Machine-learning estimates for materials that may not exist

When BaCuAgSb2 (P4/nmm) is calculated with ML-r²SCAN+rVV10, the E_f is -0.57 eV per atom. We ran ML-DFT (r2SCAN) on La4Fe4Te3SeO24 (P-3m1) and found that its average electron effective mass is 6.7 m_0.